Estimated by a model fitted to DFT

## Fm3̄m Ag (111)/R3c BiFeO₃ (112̄0) interface
ML-r2SCAN+rVV10 results
remark: this method failed a lab check: work of separation
ideal work of separation: 0.91 J/m^2

## Im3̄m W (110)/Cmcm TlI (111) interface
ML-r2SCAN+rVV10 results
remark: this method failed a lab check: work of separation
ideal work of separation: 1.04 J/m^2

## P6₃/mmc Pt₂Si₃ (101̄0)/Pm3̄m ScPt₃ (100) interface
ML-r2SCAN+rVV10 results
ideal work of separation: 3.54 J/m^2

## Pm3̄m Cu₃Au (100)/Fd3̄m ZrMo₂ (100) interface
ML-r2SCAN+rVV10 results
ideal work of separation: 3.84 J/m^2

## P4₂/mnm RuO₂ (100)/Pm3̄m ZrRu (110) interface
ML-r2SCAN+rVV10 results
ideal work of separation: 5.08 J/m^2

## Pm3̄m CsAu (110)/R3̄m TlBiS₂ (101̄4) interface
ML-r2SCAN+rVV10 results
ideal work of separation: 0.51 J/m^2

## Fd-3m YRh2(110) on Fd-3m PrPt2(110)
ML-r2SCAN+rVV10 results
ideal work of separation: 4.22 J/m^2

## Pm-3m ZrRu(110) on P4/mmm MnPd(101)
ML-r2SCAN+rVV10 results
ideal work of separation: 3.62 J/m^2

## P63/mmc Zn(0001) on Cmcm NbB(001)
ML-r2SCAN+rVV10 results
ideal work of separation: 3.19 J/m^2

## Fm3̄m SrO (100)/Fd3̄m Co₃O₄ (100) interface
ML-r2SCAN+rVV10 results
ideal work of separation: 1.74 J/m^2

## P63/mmc Ti2AlN(10-10) on P3121 Te(10-10)
ML-r2SCAN+rVV10 results
remark: this method failed a lab check: work of separation
ideal work of separation: 1.73 J/m^2

## Y(0001) on Al-ended LiAlO2(101) (γ-LiAlO2 structure)
ML-r2SCAN+rVV10 results
remark: this method failed a lab check: a work of adhesion's change between two substrates
ideal work of separation: 2.54 J/m^2

## P6₃/mmc Pt₂Si₃ (0001)/P2₁/c BaO₂H₂ (001) interface
ML-r2SCAN+rVV10 results
remark: this method failed a lab check: work of separation
ideal work of separation: 1.19 J/m^2

## P21/c HfO2(11-1) on F-43m InAs(110)
ML-r2SCAN+rVV10 results
ideal work of separation: 0.67 J/m^2

## Fd-3m LiZn(100) on P4/mmm FePt(001)
ML-r2SCAN+rVV10 results
ideal work of separation: 3.26 J/m^2

## I4/mmm Na₄OI₂ (001)/Fm3̄m LiBr (110) interface
ML-r2SCAN+rVV10 results
ideal work of separation: 0.19 J/m^2

## Zn(0001) on TiSi2(010) (C49 structure)
ML-r2SCAN+rVV10 results
remark: this method has passed no lab check, and failed one on pairs that react
ideal work of separation: 1.68 J/m^2

## R32 Ni₃S₂ (101̄1)/P4/nmm HfSiS (001) interface
ML-r2SCAN+rVV10 results
ideal work of separation: 0.55 J/m^2

## I4/mmm TaNi₂ (110)/F4̄3m GaSb (110) interface
ML-r2SCAN+rVV10 results
remark: this method failed a lab check: work of separation
ideal work of separation: 2.22 J/m^2

## Pm3̄m RuAl (110)/Fm3̄m RbI (110) interface
ML-r2SCAN+rVV10 results
remark: this method failed a lab check: work of separation
ideal work of separation: 0.55 J/m^2

## C2/m TaSb₂ (001)/F4̄3m CdTe (110) interface
ML-r2SCAN+rVV10 results
remark: this method failed a lab check: work of separation
ideal work of separation: 1.12 J/m^2

## Fd-3m LiGa(100) on Fd-3m Ge(100)
ML-r2SCAN+rVV10 results
remark: this method failed a lab check: work of separation
ideal work of separation: 1.67 J/m^2

## P4/nmm LiOH (001)/C2/c NdB₃O₆ (101̄) interface
ML-r2SCAN+rVV10 results
ideal work of separation: 0.42 J/m^2

## P2₁3 PtAl (100)/Pnna GeAsSe (001) interface
ML-r2SCAN+rVV10 results
remark: this method failed a lab check: work of separation
ideal work of separation: 0.91 J/m^2

## I-42d AgGaS2(101) on I4/mmm Sm2O2Te(103)
ML-r2SCAN+rVV10 results
ideal work of separation: 0.7 J/m^2

## P4₂/mnm FeGa₃ (111)/R3̄m SmSI (0001) interface
ML-r2SCAN+rVV10 results
ideal work of separation: 0.43 J/m^2

## Pm-3m TbMg(100) on P-3m1 Sb2Te(0001)
ML-r2SCAN+rVV10 results
ideal work of separation: 2.64 J/m^2

## P-6m2 ZrTe(10-10) on Fm-3m PtSn2(111)
ML-r2SCAN+rVV10 results
ideal work of separation: 0.6 J/m^2

## Pm-3m TmIn3(100) on P-3m1 Ti2O(01-11)
ML-r2SCAN+rVV10 results
ideal work of separation: 2.32 J/m^2

## Fm3̄m Rh (100)/Pbam Ru₅Si₃ (010) interface
ML-r2SCAN+rVV10 results
ideal work of separation: 5.06 J/m^2

## P6/mmm ScB₂ (101̄1)/R3̄m La₂GeI₂ (0001) interface
ML-r2SCAN+rVV10 results
remark: this method failed a lab check: work of separation
ideal work of separation: 0.46 J/m^2

## Ru (0001) on a ZrSiO₄ (101) substrate
ML-r2SCAN+rVV10 results
remark: this method failed a lab check: a work of adhesion's change between two substrates
ideal work of separation: 1.38 J/m^2